Predictions of a model fitted to DFT (not simulated directly)

compound  space group  case  theory  result
Ba6ZnNb2O12  C2/m  -  ML-HSE06  electronic polarisability 42.8 Å³ per formula unit
Rb₂(O₂)Br  C2/m, #12  -  ML-r2SCAN+rVV10  volumetric mass density 3.45 g cm⁻³
C₁₄H₈P₄O₆  P4̄m2, #115  -  ML-r2SCAN+rVV10  density of states effective mass of holes 8.7 mₑ
BeB2C2  P63/mmc  at 300 K  ML-r2SCAN  c-axis lattice thermal conductivity 61 W/(m·K)